crystalline OsTi on amorphous Al2O3 was studied in ML-DFT (r2SCAN) (remark: a learned potential made the glass), where its unrelaxed work of separation equals 3.49 J/m2.